Note: every value here is a machine-learned estimate of the named method's result; none was calculated or measured. Some random noise has been added.

Note on the Ir (001)-on-zircon-type YVO4 (100) interface carrying 9.0e14 Zr atoms per square centimetre (remark: this method failed a lab check: a work of adhesion's change between two substrates): relaxed separation work (lower of the values for leaving the impurity on the film or on the substrate) with surrogate r2SCAN+rVV10 is about 2.2 J/m².
With surrogate r2SCAN+rVV10, the relaxed separation energy per unit area for an interface holding B at a dose of 4.8e14 cm^-2 between Sb (0001) and Zr-ended aluminium diboride-type ZrB2 (0001) (remark: this method has passed no lab check, and failed one on pairs that react) is 2.0 J/m².
For reference, the surrogate r²SCAN work of separation for the Li (110)/B-ended aluminium diboride-type TiB2 (0001) stack with S at a coverage of 0.22 ML between the layers (remark: not checked against measurements) is 3.8 J/m².
The surrogate r²SCAN number for the relaxed separation work of the In (101)/rock salt-type VC (001) interface with H at a coverage of 2/3 ML (remark: not checked against measurements) is 0.2 J/m².
With surrogate r2SCAN+rVV10, the interfacial work of separation (both surfaces relaxed, impurity retained by the one that binds it more strongly) for Pd (111) bonded to olivine-type BeAl2O4 (100) with 8.3 C atoms per square nanometre in between (remark: this method failed a lab check: a work of adhesion's change between two substrates) is 1.0 J/m².
According to surrogate r2SCAN+rVV10, the work of adhesion (energy per area to part the interface into relaxed surfaces, leaving the impurity where the energy is lower) for a layer of NiAl (110) on a substrate of VSi-ended A15-type V3Si (001) with O at a coverage of 2/3 ML sandwiched between them (remark: this method has passed no lab check, and failed one on pairs that react) equals about 1.41 J/m².
The value we adopt for the surrogate r²SCAN relaxed separation work (lower of the values for leaving the impurity on the film or on the substrate) of TiN (001) bonded to TiO2-ended cubic perovskite-type SrTiO3 (001) with 1.1e15 atoms/cm² of O in between (remark: not checked against measurements) is about 1.3 J/m².
Result for an interface holding 7.5 O atoms per square nanometre between Nb (110) and B-ended CuAl2-type Ta2B (001) (remark: this method has passed no lab check, and failed one on pairs that react), surrogate r2SCAN+rVV10 level, work of separation: about 2.8 J/m².
Entry for Pd (001) in contact with tungsten carbide-type MoC (10-10) across an interface containing 0.80 ML of N (remark: this method has passed no lab check, and failed one on pairs that react): surrogate r2SCAN+rVV10 interfacial work of separation (both surfaces relaxed, impurity retained by the one that binds it more strongly) = 2.5 J/m².
[surrogate r²SCAN] The relaxed separation energy per unit area for the Ag (001)/FeB-type HfSi (111) interface with 1.2e15 atoms/cm² of Al (remark: not checked against measurements) is about 2.0 J/m².
This section concerns V (110) on spinel-type MgAl2O4 (001) with a sheet density of 6.9e14 B atoms per cm² where the two meet (remark: not checked against measurements), whose relaxed separation work in surrogate r²SCAN is about 0.96 J/m².
The surrogate r²SCAN functional places the relaxed separation energy per unit area for an interface holding 4.9e14 atoms/cm² of N between Tl (0001) and CrB-type NbB (111) (remark: not checked against measurements) at 0.93 J/m².
The surrogate r2SCAN+rVV10 data give the work of separation for Ag (001) on anti-rutile-type Ti2N (101) with a sheet density of 8.2e14 Ti atoms per cm² between them (remark: this method has passed no lab check, and failed one on pairs that react) as about 3.2 J/m².
Density functional theory with surrogate r2SCAN+rVV10 puts the relaxed adhesion energy (work per area to split the interface, minimized over which surface keeps the impurity) for TiN (001) bonded to FeSi-type CoSi (110) with 1.8e14 atoms/cm² of Mg in between (remark: this method has passed no lab check, and failed one on pairs that react) at 1.28 J/m².
The surrogate r2SCAN+rVV10 result for the relaxed interfacial work of separation of a layer of Cr (110) on a substrate of HfO2 (111) (baddeleyite type) with 10.3 N atoms per square nanometre sandwiched between them (remark: this method failed a lab check: a work of adhesion's change between two substrates) is 1.2 J/m².
If surrogate r²SCAN is used for an overlayer of V (110) on Hf-ended orthorhombic perovskite-type SrHfO3 (101) with 5.3e14 C atoms per square centimetre at the buried interface (remark: not checked against measurements), the resulting relaxed film-substrate work of separation is 1.6 J/m².
Note that the surrogate r2SCAN+rVV10 separation energy per unit area (after relaxation, impurity kept on the side that minimizes the energy) for a film of W (110) on B-ended CuAl2-type W2B (001) with S at an areal density of 4.9 nm^-2 at the interface (remark: this method has passed no lab check, and failed one on pairs that react) is 1.20 J/m².
